Approximate values from a learned model for materials that may not exist (not first-principles results):

We ran ML-DFT-r2SCAN on Y3Pt5 (space group I41/amd) and found that its plasma frequency is 3.26 eV.
When Hf4GaC2As (space group P-6m2) is calculated with ML-DFT-r2SCAN, the plasma frequency is 3.99 eV.